Machine-learning estimates, not calculations

tetragonal Pt₃Ge(101) on top of cubic YPd₃(100) by ML-predicted r2SCAN+rVV10 => interface separation energy 3.6 J/m2
hexagonal Be(101̄1) on top of tetragonal ZnSnP₂(110) by ML-predicted r2SCAN+rVV10 (remark: this method failed a lab check: work of separation) => interface separation energy 1.66 J/m2
hexagonal HfB₂(101̄1) on top of cubic Pd₁₆S₇(110) by ML-predicted r2SCAN+rVV10 => interface separation energy 3.4 J/m2
cubic SrHg(111) on top of tetragonal CuAlSe₂(103) by ML-predicted r2SCAN+rVV10 (remark: this method failed a lab check: work of separation) => interface separation energy 1.58 J/m2
orthorhombic K₂SO₄(100) on top of cubic MgAl₂O₄(111) by ML-predicted r2SCAN+rVV10 => interface separation energy 1.85 J/m2
cubic LuS(100) on top of cubic YNi₂(100) by ML-predicted r2SCAN+rVV10 => interface separation energy 1.94 J/m2
Pmmn Ag3Sn(001) on Fm-3m ScAs(100) by ML-predicted r2SCAN+rVV10 => interface separation energy 0.99 J/m2
W(100) [Im3̄m] on top of cubic Yb(100) by ML-predicted r2SCAN+rVV10 => interface separation energy 2.48 J/m2
orthorhombic FeAl₆(100) on top of tetragonal Ni₃P(100) by ML-predicted r2SCAN+rVV10 => interface separation energy 3.31 J/m2
P-6m2 TaN(11-20) on P41212 SiO2(101) by ML-predicted r2SCAN+rVV10 (remark: this method failed a lab check: work of separation) => interface separation energy 2.68 J/m2
orthorhombic Ti₃B₄(001) on top of tetragonal Pt₂Si(101) by ML-predicted r2SCAN+rVV10 => interface separation energy 3.52 J/m2
cubic YMg(100) on top of orthorhombic PtGe₂(110) by ML-predicted r2SCAN+rVV10 => interface separation energy 3.32 J/m2
Fm-3m Rh(111) on P63mc CuI(10-10) by ML-predicted r2SCAN+rVV10 (remark: this method failed a lab check: work of separation) => interface separation energy 1.81 J/m2
rhombohedral KBiS₂(101̄4) on top of cubic Ag₃PO₄(100) by ML-predicted r2SCAN+rVV10 => interface separation energy 0.84 J/m2
Cmcm YGe3(010) on Pnma Ca2Si(001) by ML-predicted r2SCAN+rVV10 (remark: this method failed a lab check: work of separation) => interface separation energy 1.51 J/m2
cubic Mo₃Ga(100) on top of cubic FeRh(100) by ML-predicted r2SCAN+rVV10 => interface separation energy 4.75 J/m2